Surrogate-model predictions

Compound & Method & Remark & Work of separation [J/m²] \\
\hline
bcc Li(100)/thortveitite-type In$_{2}$Si$_{2}$O$_{7}$(110) interface & ML-r2SCAN+rVV10 & this method failed a lab check: work of separation & 2.36 \\